{"formula": "descloizite (lead zinc vanadate hydroxide)", "case": "temp. 300 K", "xc": "ML-DFT (r2SCAN)", "isotopically pure κph [W/(m·K)]": 1.46}
{"formula": "monoclinic HgBe7Te8", "sg": "Cm", "case": "temp. 300 K", "xc": "ML-r2SCAN+rVV10", "isotopically pure κph [W/(m·K)]": 7.9}
{"formula": "monoclinic CaMn2Se3", "sg": "Cc", "case": "temperature: 300", "xc": "ML-DFT (r2SCAN)", "r2SCAN-BTE orientationally averaged lattice thermal conductivity at 300 K in the isotopically pure limit [W/(m·K)]": 1.61}
{"formula": "trigonal EuCoTeO6", "sg": "P-31c", "case": "temp. 300 K", "xc": "ML-r2SCAN+U", "isotopically pure κph [W/(m·K)]": 10.5}